Estimated by a model fitted to DFT

According to estimated HSE06, Mo on Hf's site next to interstitial H in HfO2 (space group Pca21) (remark: shallow levels aren't counted) has a (-1/+1) thermodynamic transition level above the valence band edge of 3.96 eV. According to estimated HSE06, the Ga_O-Ti_Ga complex in monoclinic Ga2O3 (remark: shallow levels aren't counted) has a (+2/+4) thermodynamic transition level above the valence band edge of 2.07 eV. According to surrogate HSE06, the Cd_C-Ge_C complex in 4H-SiC (space group P63mc, no. 186) (remark: shallow levels aren't counted) has a (-1/0) thermodynamic transition level above the valence band edge of 1.62 eV. According to ML-estimated HSE06, the Ca_La-Co_i complex in A-La2O3 (remark: shallow levels aren't counted) has a (+1/+2) thermodynamic transition level above the valence band edge of 1.65 eV. At the surrogate HSE06 level, the Ta_Al-Al_i complex in 2H-AlN (remark: shallow levels aren't counted) shows a (+1/+2) thermodynamic transition level above the valence band edge of 3.22 eV. According to ML-estimated HSE06, Na on Zr's site next to Sn on Zr's site in monoclinic ZrO2 (space group P21/c) (remark: shallow levels aren't counted) has a (-1/0) thermodynamic transition level above the valence band edge of 0.67 eV. According to estimated HSE06, Ta on W's site next to Ti on W's site in 2H-WSe2 (space group P63/mmc) (remark: shallow levels aren't counted) has a (-3/-2) thermodynamic transition level above the valence band edge of 1.17 eV. According to surrogate HSE06, the Sb_Zn-Be_i complex in wurtzite ZnO (space group P63mc, no. 186) (remark: shallow levels aren't counted) has a (+2/+3) thermodynamic transition level above the valence band edge of 1.83 eV. At the estimated HSE06 level, the C_Mg-Li_Mg complex in B1 MgO (remark: shallow levels aren't counted) shows a (-2/-1) thermodynamic transition level above the valence band edge of 5.92 eV. At the ML-estimated HSE06 level, La on Al's site next to interstitial Ni in alpha-Al2O3 (space group R-3c) (remark: shallow levels aren't counted) shows a (-2/-1) thermodynamic transition level above the valence band edge of 8.02 eV. According to ML-predicted HSE06, Ba on Mo's site next to Si on Mo's site in 2H-MoS2 (space group P63/mmc) (remark: shallow levels aren't counted) has a (-1/0) thermodynamic transition level above the valence band edge of 0.43 eV. At the ML-estimated HSE06 level, the Re_Al-Zn_La complex in rhombohedral perovskite LaAlO3 (remark: shallow levels aren't counted) shows a (-1/0) thermodynamic transition level above the valence band edge of 4.24 eV.